Calculated results with some random noise added

## α-alumina (R3̄c), C-H pair (C_O–Hᵢ)
approximate HSE06 hybrid DFT results
remark: C_O–H_i(+7) may not be converged; C_O(+6) may not be converged
complex binding energy (C_O[6+] + Hᵢ[1+] -> (C_O–Hᵢ)[7+], positive = bound): -2.37 eV

## polar orthorhombic hafnium oxide (Pca2₁), Sr-Sr pair (SrHf–SrHf)
approximate HSE06 hybrid DFT results
complex binding energy (EF at midgap, positive = bound): -0.63 eV

## GaN (gallium nitride), B-vacancy pair (BGa–VGa)
approximate HSE06 hybrid DFT results
remark: B_Ga–v_Ga can rearrange into a lower defect
complex binding energy (neutral pair from neutral constituents, positive = bound): 0.65 eV

## 4H-SiC (P63mc), As on Si's site next to As on Si's site
approximate HSE06 hybrid DFT results
complex binding energy (As_Si[1+] + As_Si[1+] -> (As_Si–As_Si)[2+], positive = bound): -0.56 eV